Rough figures, taken from calculations and perturbed at random.

If you need the impurity segregation energy (interface minus bulk GaAs) for Te substituting for As or P at the In₀.₅Ga₀.₅P/GaAs(001) interface (1.56×10¹⁴ cm⁻²), approximate r2SCAN gives about -0.02 eV.
The short answer is that the approximate r2SCAN segregation energy from bulk Si for C_Ge or C_Si at the interface between Si and the Si₀.₇₅Ge₀.₂₅(001) substrate (1.66×10¹⁴ cm⁻²) (remark: the alloy is an ordered stand-in) is -0.1 eV.
For substitutional Bi on the P site at the In₀.₅Al₀.₅P/In₀.₅Ga₀.₅P(001) interface (1.55×10¹⁴ cm⁻²), the approximate HSE06 impurity segregation energy (interface minus bulk In₀.₅Al₀.₅P) is about -0.16 eV.
For reference, the approximate r2SCAN impurity segregation energy (interface minus bulk In₀.₅Ga₀.₅P) for Sn in place of Ga or In at the interface of In0.5Ga0.5P on GaAs(001) (1.56×10¹⁴ per cm²) is -0.10 eV.
Density functional theory with approximate r2SCAN puts the impurity segregation energy (interface minus bulk In₀.₅Ga₀.₅P) for Cd substituting for Al, Ga or In at the In₀.₅Al₀.₅P/In₀.₅Ga₀.₅P(001) interface (1.55×10¹⁴ cm⁻²) at about 0.03 eV.
When Cd in place of Ga or In at the interface of In0.5Ga0.5P on GaAs(001) (1.56×10¹⁴ per cm²) is treated with approximate r2SCAN, the impurity segregation energy (interface minus bulk GaAs) is -0.2 eV.
The segregation energy from bulk Si obtained with approximate HSE06 for Mg_Ge or Mg_Si at the Ge/Si(001) interface (1.69×10¹⁴ cm⁻²) is -1.0 eV.
In this work, the segregation energy from bulk Ge for Sn_Ge or Sn_Si at the Ge/Si(110) interface (1.59×10¹⁴ cm⁻²) at the approximate HSE06 level is about -0.03 eV.
Approximate r2SCAN impurity segregation energy (interface minus bulk In₀.₂₅Ga₀.₇₅N) for substitutional P on the N site at the In₀.₂₅Ga₀.₇₅N/GaN(0001) interface (2.85×10¹⁴ cm⁻²): -0.1 eV.
